Estimated by a model fitted to DFT

* Fd-3m ZnCr2O4(100) on I4/mmm Bi2O2Te(103): ML-r²SCAN+rVV10 work of separation 1.46 J/m²
* hexagonal NbB2 (11-20)/tetragonal Hf3Te2 (001) interface: ML-r²SCAN+rVV10 work of separation 0.76 J/m²
* Im-3m V(110) on Fm-3m ScB12(100): ML-r²SCAN+rVV10 work of separation 5.42 J/m²
* rhombohedral Y2C (10-14)/rhombohedral GaGeTe (0001) interface: ML-r²SCAN+rVV10 (remark: this method failed a lab check: work of separation) work of separation 1.15 J/m²
* orthorhombic YGe (001)/cubic MgO (100) interface: ML-r²SCAN+rVV10 (remark: this method failed a lab check: work of separation) work of separation 0.63 J/m²
* P63/mmc Tc(10-10) on R-3c CaCO3(10-14): ML-r²SCAN+rVV10 (remark: this method failed a lab check: work of separation) work of separation 0.92 J/m²
* cubic TaN (100)/hexagonal Hf5Ge3 (10-10) interface: ML-r²SCAN+rVV10 work of separation 3.48 J/m²
* cubic Ni (110)/tetragonal TaO2 (100) interface: ML-r²SCAN+rVV10 work of separation 2.04 J/m²
* hexagonal Ru (0001)/tetragonal Hf2Si (001) interface: ML-r²SCAN+rVV10 work of separation 5.11 J/m²
* cubic Li (110)/orthorhombic Mg2SiO4 (010) interface: ML-r²SCAN+rVV10 (remark: this method failed a lab check: work of separation) work of separation 1.71 J/m²
* orthorhombic NaMgF3 (001)/monoclinic HfSe3 (001) interface: ML-r²SCAN+rVV10 work of separation 0.26 J/m²
* P4/nmm PaAs2(001) on P6422 TaSi2(10-10): ML-r²SCAN+rVV10 work of separation 1.97 J/m²
* rhombohedral PdCoO2 (01-12)/cubic Au (100) interface: ML-r²SCAN+rVV10 work of separation 1.61 J/m²
* orthorhombic ZrTe5 (010)/trigonal ZrTe2 (0001) interface: ML-r²SCAN+rVV10 work of separation 0.22 J/m²
* W-terminated W2B (001) (CuAl2 structure)–Al (001) interface: ML-r²SCAN+rVV10 (remark: this method has passed no lab check, and failed one on pairs that react) work of separation 4.45 J/m²
* P63/mmc Re(10-10) on R-3m B6O(0001): ML-r²SCAN+rVV10 (remark: this method failed a lab check: work of separation) work of separation 4.84 J/m²
* F-43m AlP(100) on R-3m Ba2NF(10-14): ML-r²SCAN+rVV10 work of separation 1.79 J/m²
* cubic ScPt (110)/rhombohedral TlBiS2 (10-14) interface: ML-r²SCAN+rVV10 (remark: this method failed a lab check: work of separation) work of separation 1.97 J/m²
* Pbam Bi2Al4O9(010) on Pnma La2TiO5(100): ML-r²SCAN+rVV10 work of separation 0.73 J/m²
* orthorhombic Ni2Si (001)/monoclinic Lu2Si2O7 (010) interface: ML-r²SCAN+rVV10 (remark: this method failed a lab check: work of separation) work of separation 1.38 J/m²
* monoclinic MoO2 (010)/trigonal PdTe2 (0001) interface: ML-r²SCAN+rVV10 work of separation 0.42 J/m²
* cubic CdS (100)/rhombohedral ZrCl2 (0001) interface: ML-r²SCAN+rVV10 work of separation 0.27 J/m²
* TaN (10−11) (ε-TaN structure)–Pb (111) interface: ML-r²SCAN+rVV10 (remark: this method has passed no lab check, and failed one on pairs that react) work of separation 1.48 J/m²
* cubic TbMg (100)/tetragonal CaHCl (001) interface: ML-r²SCAN+rVV10 (remark: this method failed a lab check: work of separation) work of separation 0.72 J/m²
* hexagonal YCo5 (10-10)/cubic LuMg (110) interface: ML-r²SCAN+rVV10 work of separation 4.3 J/m²
* cubic YNi2 (111)/rhombohedral SnSb2Te4 (0001) interface: ML-r²SCAN+rVV10 (remark: this method failed a lab check: work of separation) work of separation 1.98 J/m²
* orthorhombic Ca2GeO4 (101)/orthorhombic Ag3PS4 (100) interface: ML-r²SCAN+rVV10 work of separation 1.07 J/m²
* hexagonal Ti3Al (0001)/cubic KMgH3 (110) interface: ML-r²SCAN+rVV10 (remark: this method failed a lab check: work of separation) work of separation 1.97 J/m²
* orthorhombic ScAlN2 (110) [wurtzite (10-10)]/rhombohedral MgAl2Se4 (0001) interface: ML-r²SCAN+rVV10 work of separation 0.41 J/m²
* TiSi2 (111) (C49 structure)–NiAl (110) interface: ML-r²SCAN+rVV10 (remark: this method has passed no lab check, and failed one on pairs that react) work of separation 2.46 J/m²
* cubic YN (100)/cubic KMgF3 (100) interface: ML-r²SCAN+rVV10 work of separation 0.73 J/m²
* tetragonal CuBS2 (110)/trigonal La2O3 (0001) interface: ML-r²SCAN+rVV10 work of separation 0.83 J/m²